Estimates for ideal, clean interfaces

crystal & theory & separation work [J/m2] \\
\hline
Ru2B3(10-12)/Ti2N(110) junction & ML-estimated r2SCAN+rVV10 & 5.27 \\
Ga(111)/NbIr(100) junction & ML-estimated r2SCAN+rVV10 & 3.99 \\